# Surrogate-model predictions

ML-r²SCAN+rVV10 run on amorphous In0.36Zn0.34Si0.3O1.48 (remark: a learned potential made the glass) finished: mass density = 5.1 g/cc
ML-r²SCAN with HSE06 band edges run on Nb3In on AlP(001) (remark: this method failed a lab check) finished: Schottky barrier to the conduction band = 0.6 eV
ML-r2SCAN run on strontium lanthanum oxide SrLa2O4 (space group Pnma), paired Sr-on-La and La-on-Sr antisites, charge: 0 finished: antisite pair formation energy (nearby sites) = 0.7 eV
ML-r2SCAN run on Ca-Dy-Ga-Cu compound CaDy9Ga7Cu18 (space group P-4m2) finished: plasma frequency ωp = 3.4 eV
an ML model of a learned potential run on melt-quenched amorphous 46TiO2–43SiO2–11SrO (mol%) finished: mass density = 3.3 g/cc
ML-r2SCAN run on ErVO4 (space group I41/a) finished: static dielectric constant κ = 16
ML-r2SCAN run on BiHgO3 (space group R-3c), (12-32) surface finished: surface energy per unit area = 0.4 J/m2
ML-r2SCAN run on amorphous Ga0.26Hf0.25Si0.49 (remark: a learned potential made the glass) finished: static dielectric constant = 17
ML-r²SCAN+rVV10 run on amorphous Mg58Fe42 oxide (remark: a learned potential made the glass) finished: formation energy relative to the pure elements = -2.5 eV/atom
ML-HSE06+SOC run on Al0.1875Ga0.8125As0.125Sb0.875/AlGaSb (93.75% Al) heterostructure on a (001) In0.75Al0.25As substrate (remark: this method failed a lab check) finished: barrier height for holes going from Al0.1875Ga0.8125As0.125Sb0.875 to Al0.9375Ga0.0625Sb = 0.2 eV
ML-DD-r²SCANH with spin-orbit coupling run on tantalum niobium lead oxide Ta7Nb7Pb2O38 (space group P2) finished: estimated band-gap energy = 3.2 eV
ML-r²SCAN+rVV10 run on amorphous Ti0.72Hf0.28O2 (remark: a learned potential made the glass) finished: mass density = 5.6 g/cc